Estimated by a model fitted to DFT

At the ML-predicted hybrid DFT (HSE06) level, a defect pair of a F dopant on an O site and a Be dopant on a Hf site (F<sub>O</sub>–Be<sub>Hf</sub>) in ferroelectric orthorhombic hafnium dioxide (remark: shallow levels aren't counted) shows a transition level above valence band (+1/-1) of 1.17 eV. According to estimated hybrid DFT (HSE06), a defect pair of H at an interstitial site and a Ba dopant on an Al site (H<sub>i</sub>–Ba<sub>Al</sub>) in α-aluminium oxide in R-3c (remark: shallow levels aren't counted) has a transition level above valence band (+1/0) of 1.16 eV. According to ML-hybrid DFT (HSE06), a defect pair of a Si dopant on a Zr site and an In dopant on a Zr site (Si<sub>Zr</sub>–In<sub>Zr</sub>) in monoclinic zirconium oxide in P2<sub>1</sub>/c (remark: shallow levels aren't counted) has a transition level above valence band (-2/-3) of 5.05 eV. At the estimated hybrid DFT (HSE06) level, a defect pair of Cr at an interstitial site and an Al dopant on a C site (Cr<sub>i</sub>–Al<sub>C</sub>) in 4H-carborundum in P6<sub>3</sub>mc (remark: shallow levels aren't counted) shows a transition level above valence band (+2/+1) of 0.63 eV. According to estimated hybrid DFT (HSE06), a defect pair of a Pd substitutional and a Be substitutional (Pd<sub>Si</sub>–Be<sub>Si</sub>) in diamond cubic elemental silicon in Fd-3m (remark: shallow levels aren't counted) has a transition level above valence band (-1/-2) of 1.09 eV. At the ML-estimated hybrid DFT (HSE06) level, a defect pair of a W dopant on a Hf site and a Mn dopant on a Hf site (W<sub>Hf</sub>–Mn<sub>Hf</sub>) in ordered Hf<sub>0.5</sub>Zr<sub>0.5</sub>O<sub>2</sub> in Pc (ordered alloy structure) (remark: shallow levels aren't counted) shows a transition level above valence band (-3/-4) of 5.07 eV.